Values estimated by a neural network (not calculations):

InGaP (62.5% In)/GaAs₀.₅₆₂₅P₀.₂₅Sb₀.₁₈₇₅ heterostructure on a (001) AlP substrate by ML-HSE06 + spin-orbit coupling (remark: this method failed a lab check) → hole barrier from In₀.₆₂₅Ga₀.₃₇₅P into GaAs₀.₅₆₂₅P₀.₂₅Sb₀.₁₈₇₅ -0.65 eV
Zr4ScFeRh18 (P3m1) by ML-r2SCAN meta-GGA → E_f -0.59 eV per atom
tetragonal Sr₂AlVO₆ (P4₂/mnm) by ML-HSE06 hybrid DFT → predicted band gap 2.31 eV
LaYO₃(100) on rhombohedral InSe(0001) by ML-r2SCAN+rVV10 (remark: this method failed a lab check) → work of interfacial separation 0.35 J/m²
SrAgGa2 (Cmcm) by ML-r2SCAN meta-GGA → predicted band gap 0.00 eV
P-6m2 WC(10-10) on I4/mmm SnF4(001) by ML-r2SCAN+rVV10 (remark: this method failed a lab check) → work of interfacial separation 0.24 J/m²
Ba₀.₅Sr₀.₅Zr₀.₅Hf₀.₅O₃/LaScO₃ heterostructure on a (001) BaSn₀.₅Ge₀.₅O₃ substrate by an ML model of a dielectric-dependent hybrid + spin-orbit coupling (remark: this method failed a lab check) → hole barrier from Ba₀.₅Sr₀.₅Zr₀.₅Hf₀.₅O₃ into LaScO₃ -0.48 eV
monoclinic C₄H₂N₂NiO₅S (P2₁) by ML-r2SCAN+rVV10 → predicted band gap 2.26 eV
orthorhombic Fe₃Mn₄ (Cmcm) by ML-r2SCAN meta-GGA → bulk modulus K 107 GPa
orthorhombic MgTi₂O₅ (Cmcm), Li on the Mg site, in the growth that favours it most by ML-r2SCAN with HSE06 band edges (remark: further charges may be stable) → ΔHf (EF = E_VBM + Eg/2) 0.64 eV
Ca3PbH2 (Cmcm) by ML-r2SCAN meta-GGA → mh* 0.47 mₑ
monoclinic Sc₂Ti₂O₇(001) surface (C2/m), from the bulk band edges by ML-r2SCAN meta-GGA → VBM depth below vacuum 7.74 eV